Estimates for ideal, clean interfaces

According to ML-r²SCAN+rVV10, P6/mmm TaB2(0001) on R-3m CsICl2(10-11) (remark: this method failed a lab check: work of separation) has a work of separation of 2.17 J/m2.